According to ML-r2SCAN meta-GGA, the (110) surface of Cs2CaTe2 [Ibam] has a surface energy of 0.16 J/m². According to ML-HSE06 hybrid DFT, Be₂TaAsH₄O₅ [P1] has an electronic permittivity of 3.08. According to ML-r2SCAN meta-GGA, Sc₃Ge₂ [Pnma] has a phonon-limited resistivity at 300 K of 124 μΩ cm. At the ML-r2SCAN with HSE06 band edges level, TiIr₃ in contact with β-Ga₂O₃(2̄01) (remark: this method failed a lab check) shows an electron barrier of 0.20 eV.